# Predictions of a model fitted to DFT for real and hypothetical materials

With ML-r²SCAN, we obtain for a (121) slab of CsH₂PO₂ [#62] (from the bulk band edges) an ionization energy of 6.44 eV.
Calculations on the (001) surface of Na12InSn3Ge6P11 [P-1] (from the bulk band edges) with ML-r²SCAN yield an ionization energy of 3.55 eV.
Calculations on a (110) slab of BaFeF₆ [#139] (from the bulk band edges) with ML-r2SCAN+U yield an ionization energy of 8.23 eV.
With ML-HSE06, we obtain for a (101) slab of PrAsS₄ [#142] (from the bulk band edges) (remark: 4f levels left out) an ionization energy of 6.44 eV.
Calculations on a (01-18) slab of KTmS₂ [#166] (from the bulk band edges) with ML-HSE06 (remark: 4f levels left out) yield an ionization energy of 5.36 eV.
With ML-r2SCAN+rVV10, we obtain for a (001) slab of BaAg₂SnS₄ [#23] (from the bulk band edges) an ionization energy of 4.89 eV.
With ML-HSE06, we obtain for a (10-14) slab of FeGaAl₂O₆ [#146] (from the bulk band edges) an ionization energy of 8.53 eV.
With ML-HSE06, we obtain for a (110) slab of LiClO₃·3H₂O [#63] (from the bulk band edges) an ionization energy of 7.87 eV.
Calculations on a (10-10) slab of Zr₃Ni₆O₁₁ [#164] (from the bulk band edges) with ML-r2SCAN+U yield an ionization energy of 4.48 eV.
Calculations on a (10-12) slab of Cs₉Y₃Si₃H₄S₁₃ [#164] (from the bulk band edges) with ML-r2SCAN+rVV10 yield an ionization energy of 4.19 eV.
With ML-HSE06, we obtain for the (001) surface of Ga2BaO4 [Cccm] (from the bulk band edges) an ionization energy of 6.54 eV.
Calculations on a (10-3) slab of HBO₂ [#4] (from the bulk band edges) with ML-HSE06 yield an ionization energy of 9.44 eV.
With ML-HSE06, we obtain for the (2-1-12) surface of BaNiIrO6 [P312] (from the bulk band edges) an ionization energy of 6.64 eV.
Calculations on the (10-10) surface of InGaTe2 [P63mc] (from the bulk band edges) with ML-r2SCAN+rVV10 yield an ionization energy of 4.63 eV.
With ML-r2SCAN+rVV10, we obtain for a (001) slab of Ba₂SnS₄ [#62] (from the bulk band edges) an ionization energy of 4.86 eV.
Calculations on a (11-20) slab of FrBa₃TlSe₄I₄ [#146] (from the bulk band edges) with ML-HSE06 yield an ionization energy of 5.47 eV.